Approximate values: calculated results with some random noise added.

The segregation energy E_seg from the GaAs interior that approximate HSE06 assigns to Sn in place of Ga or In at the interface of In0.5Ga0.5P on GaAs(001) (1.56×10¹⁴ per cm²) is about -0.1 eV.
At the approximate HSE06 level, the binding energy of the complex (positive = bound) for Fermi energy at the conduction band edge for Sn on Hf's site next to a vacancy of Hf in monoclinic HfO2 (P21/c) (remark: some electrons of Sn_Hf–v_Hf(-6) may be the host's own; Sn_Hf–v_Hf(-6) may not be converged; Sn_Hf–v_Hf can rearrange into a lower defect; the host may rearrange around Sn_Hf–v_Hf(-6); v_Hf(-4) may not be converged) is -1.28 eV.
Method: approximate HSE06; property: migration energy barrier along the [1 0 0] direction; structure: Mo migration by the interstitial mechanism in HfO2 (Pca21, polar orthorhombic, charge +2) (remark: If the spin changes on the way, to 2 unpaired electrons, the barrier in r2SCAN could be as low as 2.79 eV; If the spin changes on the way, to 2 unpaired electrons, the barrier in HSE06 could be as low as 2.98 eV); value: about 3.08 eV.
Note on 1L-SbI3/1L-MoTe2 (remark: this method failed a lab check: barrier for holes): VBO (MoTe2 − SbI3) with approximate r2SCAN+rVV10 with HSE06 band edges is 1.09 eV.
What does approximate r2SCAN give for the lowest calculated energy vs. the NN pair (charge +2, separation 3.61 Å) of P incorporated on the Si sublattice next to P incorporated on the C sublattice (PSi–PC) in 4H-SiC (P6_3mc)? about 0.07 eV.
In the approximate r2SCAN description of the Cu–vacancy pair moving on the Zn sublattice in zinc-blende ZnSe (F-43m, doubly negative, unpaired electrons: 1), the migration barrier in all three dimensions is 1.4 eV.
Modelling a H interstitial next to a H interstitial (H_i–H_i) in CaF2 (Fm-3m) with approximate r2SCAN, one finds that the binding energy of the complex (positive = bound) for (H_i–H_i) (q = +2) formed from H_i (q = +1) + H_i (q = +1) is about -0.43 eV.
Next is CuInS2 (110) [I-42d]/CdZnTe2 (100) [P-4m2] [zincblende (110)], where approximate r2SCAN+rVV10 with HSE06 band edges puts the CBO (CuInS2 − CdZnTe2) at about -1.03 eV.
This section concerns AgAlO2 (10-10) [P6_3/mmc]/MgO (100) [Fm-3m], whose CBO (AgAlO2 − MgO) in approximate r2SCAN+rVV10 with HSE06 band edges is about -4.30 eV.
For a system consisting of Mg on Si's site next to interstitial H in alpha-quartz SiO2 (P3221) (remark: the host may rearrange around Mg_Si–H_i(+1)), the approximate r2SCAN (+1/0) donor level above the valence band is about -0.54 eV.
